The numbers that follow are not calculations or measurements: all are machine-learned estimates of what the specified method would give. Some random noise has been added.

At the ML-predicted HSE06 level, the pair dissociation energy (energy needed to split the neutral pair into isolated neutral defects) for a single Ag interstitial paired with Li at an interstitial site at nearest-neighbour distance in germanium is about 0.6 eV.
For reference, the ML-predicted HSE06 binding energy (drop in energy from two distant neutral defects to one neutral pair) for the nearest-neighbour configuration of one Br atom in place of a host Ge atom and Mg substituting for Si in SiGe, ordered as zinc blende (the real alloy is random) is 2.8 eV.
This section concerns a complex of the Y_Si substitutional defect and a single W interstitial at nearest-neighbour separation in Si (Fd-3m) (remark: all defects neutral), whose defect-defect binding energy in ML-predicted HSE06 is 1.81 eV.
ML-predicted HSE06 | Si containing an interstitial Co atom attached to a cluster of four C substituted next to a vacancy | interstitial detachment energy (cost of moving the added interstitial far from the cluster, all species neutral) | about 1.3 eV
ML-predicted HSE06 predicts the pair binding strength (energy by which the neutral pair lies below its separate neutral constituents) for F on the Si sublattice and an interstitial Ta atom on neighbouring sites in SiGe to be about 2.1 eV.
Turning to the first-neighbour pair formed by one Bi atom in place of a host Si atom and one Fe atom in place of a host Ge atom in SiGe (remark: all defects neutral), the ML-predicted HSE06 defect-defect binding energy amounts to 2.03 eV.
Question: For a single Pd interstitial bound to a complex of one vacancy and four Si on adjoining lattice sites in germanium, what is the interstitial binding energy (relative to the existing neutral cluster and a distant neutral interstitial, positive if bound) in ML-predicted HSE06? Answer: 4.15 eV.
In ML-predicted HSE06, the binding energy (cost of moving the two defects far apart, all species neutral) associated with the nearest-neighbour configuration of Re occupying one Si site and a single Fe interstitial in SiGe, ordered as zinc blende (the real alloy is random) is about 2.1 eV.
For the nearest-neighbour configuration of the Mn_Ge substitutional defect and H at an interstitial site in germanium, the ML-predicted HSE06 neutral-pair binding energy is 2.18 eV.
Method: ML-predicted HSE06; property: defect-pair binding energy; structure: one Mg atom in place of a host Ge atom next to an extra Mn atom between lattice sites in Ge (remark: all defects neutral); value: 2.0 eV.
Going by ML-predicted HSE06, the pair binding strength (energy by which the neutral pair lies below its separate neutral constituents) for the first-neighbour pair formed by substitutional La on the Ge site and an interstitial O atom in SiGe (F-43m) should be 1.9 eV.
With the ML-predicted HSE06 functional, the binding energy for SiGe (F-43m) containing the C interstitial and P at a site normally held by Si as nearest neighbours (remark: all defects neutral) works out to about 1.24 eV.
The value we adopt for the ML-predicted HSE06 full dissociation energy (cost of separating the cluster into a vacancy and individual dopants, all neutral) of the vacancy-centred BeBi2V cluster in germanium is 4.2 eV.
We report the ML-predicted HSE06 total vacancy-dopant binding energy for a complex of one vacancy and one Be and three As on adjoining lattice sites in germanium (remark: all defects neutral) as 5.3 eV.
